Surrogate-model predictions

crystal  functional  remark  work of separation [J/m²]
V2AlC(0001) [P6_3/mmc] on a MoO2(010) [P2_1/c] substrate  ML-r²SCAN+rVV10  -  4.63
As(0001) [R-3m] on a CuGaSe2(110) [I-42d] substrate  ML-r²SCAN+rVV10  this method failed a lab check: work of separation  0.26
Cr3C(010) [Pnma] on a MgMoO4(110) [C2/m] substrate  ML-r²SCAN+rVV10  this method failed a lab check: work of separation  2.14
NbIr3(100) [Pm-3m] on a NbO(100) [Pm-3m] substrate  ML-r²SCAN+rVV10  -  5.42
ThNi2(10-11) [P6/mmm] on a MoO3(100) [Pnma] substrate  ML-r²SCAN+rVV10  this method failed a lab check: work of separation  3.49
WN(0001) [P-6m2] on a Mo5Si3(110) [I4/mcm] substrate  ML-r²SCAN+rVV10  -  6.11
LaCd(100) [Pm-3m] on a Fe(100) [Im-3m] substrate  ML-r²SCAN+rVV10  -  2.44
ZrTe2(0001) [P-3m1] on a SiC(111)A [F-43m] substrate  ML-r²SCAN+rVV10  this method failed a lab check: work of separation  0.74
Pt3Si(110) [C2/m] on a Hf2N2S(0001) [P-3m1] substrate  ML-r²SCAN+rVV10  this method failed a lab check: work of separation  1.88
Pmmn RuB2(110) on P63/mmc Be(10-10)  ML-r²SCAN+rVV10  -  3.73
ZrTe5(010) [Cmcm] on a ScTe(10-10) [P6_3/mmc] substrate  ML-r²SCAN+rVV10  -  0.5
P63mc InN(11-20) on F-43m TiPtGe(100)  ML-r²SCAN+rVV10  -  3.18
P6/mmm LaGa2(0001) on Fm-3m ZrN(100)  ML-r²SCAN+rVV10  -  1.76
Co2MnSi(111) [Fm-3m] on a CuAl(001) [C2/m] substrate  ML-r²SCAN+rVV10  -  4.05
IrO2(100) [P4_2/mnm] on a Ni3Si(100) [Pm-3m] substrate  ML-r²SCAN+rVV10  -  3.25
MoO2(101) [P4_2/mnm] on a LaGa2(0001) [P6/mmm] substrate  ML-r²SCAN+rVV10  -  2.94